# Neural-network predictions for materials that may not exist

With ML-r2SCAN+rVV10 with HSE06 band edges, we obtain for Al(111) [Fm-3m] on a Na2Se(110) [Fm-3m] substrate, lattice match 2 (remark: this method failed a lab check) an electron injection barrier of 0.47 eV.
With ML-r2SCAN+rVV10 with HSE06 band edges, we obtain for Tl(10-11) [P63/mmc] on a MgPSe3(0001) [R-3] substrate (remark: this method failed a lab check) an electron injection barrier of 0.49 eV.
With ML-r2SCAN+rVV10 with HSE06 band edges, we obtain for MoP(10-11) [P-6m2] on an InN(10-10) [P63mc] substrate (remark: this method failed a lab check) an electron injection barrier of -0.78 eV.
Calculations on Pt(110) [Fm-3m] on an AlInN2(100) [Pmc21] [wurtzite (11-20)] substrate with ML-r2SCAN+rVV10 with HSE06 band edges (remark: this method failed a lab check) yield an electron injection barrier of 1.08 eV.
Calculations on Pnma CoB(001) on Fd-3m C(111) with ML-r2SCAN+rVV10 with HSE06 band edges (remark: this method failed a lab check) yield an electron injection barrier of 4.41 eV.
Calculations on I4/mcm CuAl2(110) on I-43d Bi4Si3O12(110), fit 2 with ML-r2SCAN+rVV10 with HSE06 band edges (remark: this method failed a lab check) yield an electron injection barrier of 1.83 eV.
Calculations on NbSe3(001) [P21/m] on a SiS2(010) [Ibam] substrate with ML-r2SCAN+rVV10 with HSE06 band edges (remark: this method failed a lab check) yield an electron injection barrier of 1.91 eV.
With ML-r2SCAN+rVV10 with HSE06 band edges, we obtain for LaMg3(111) [Fm-3m] on a Bi2Te2S(0001) [R-3m] substrate (remark: this method failed a lab check) an electron injection barrier of -0.72 eV.